Approximate values: calculated results with some random noise added.

The ΔE_m ([0 0 1] direction) obtained with approximate DFT-r2SCAN for W migration by the vacancy mechanism in HfO2 (P21/c, monoclinic, on Hf's site, paired with a vacancy of Hf, charge -2) (remark: The r2SCAN search in the smaller supercell gave a path whose top lies 0.2 eV above this path's highest saddle in that same cell) is 2.84 eV.
If approximate r2SCAN+rVV10 with HSE06 band edges is used for SnSb2Te4 on Sb2Te2Se, the resulting conduction-band offset (SnSb2Te4 minus Sb2Te2Se) is -0.1 eV.
Applied to LaYO3(001) (Pnma) with a Sc3InN(110) (Pm-3m) overlayer (remark: this method failed a lab check: work of separation), approximate r2SCAN+rVV10 gives the work of separation (WoS) as about 2.24 J/m².
If approximate HSE06 with spin–orbit coupling is used for the InAs1−xSbx (x = 0.625)/AlSb heterojunction, (001) orientation, at the in-plane lattice constant of AlSb (remark: a layer has next to no gap), the resulting conduction-band offset (AlSb minus InAs0.375Sb0.625) is 1.31 eV.
The approximate DFT-HSE06 functional places the complex binding energy (neutral pair from neutral constituents, positive = bound) for In on Ga's site next to N on As's site in zinc-blende GaAs (F-43m) at about 0.8 eV.
Next is the complex formed by a P atom occupying a Si lattice site and a vacant Si site in α-quartz SiO2 (remark: P_Si–v_Si(-1) has rearranged away from the named sites; the host may rearrange around P_Si–v_Si(-1); the host may rearrange around v_Si(-2)), where approximate PBE0 puts the complex binding energy ((P_{Si}–Va_{Si}) (q = -1) from P_{Si} (q = +1) + Va_{Si} (q = -2), positive = bound) at about 3.4 eV.
Going by approximate DFT-r2SCAN, the upper limit of the migration energy within the (0 0 1) plane for vacancy-mediated N diffusion on the O sublattice in β-Ga2O3 (No. 12, charge state -1) should be about 3.73 eV.
Next is a bilayer with SnSe2 on top of ZrSe2, where approximate r2SCAN+rVV10 with HSE06 band edges puts the conduction-band offset (SnSe2 minus ZrSe2) at about -0.41 eV.
In the approximate DFT-r2SCAN description of the Al host with Te solute at T = 450 K, the E_seg at the most stable site is -1.01 eV.
We report the approximate r2SCAN+rVV10 with HSE06 band edges Schottky barrier height for holes for WC(10-10) (P-6m2)/InSb(100) (F-43m) (remark: this method failed a lab check: a barrier's change between two metals on one substrate) as about 0.6 eV.
Method: approximate DFT-r2SCAN; property: lowest calculated energy vs. the NN pair (charge -3, separation 3.84 Å); structure: the complex formed by a Ca atom occupying a Hf lattice site and a N atom occupying an O lattice site in baddeleyite-type HfO2; value: about -0.43 eV.
Within the approximate r2SCAN+rVV10 with HSE06 band edges approximation, the valence-band offset (PtSTe minus Mo0.25W0.75Te2) for a bilayer with MoxW1−xTe2 (x = 0.25) on top of PtSTe (remark: this method failed a lab check: barrier for holes) takes the value -0.38 eV.
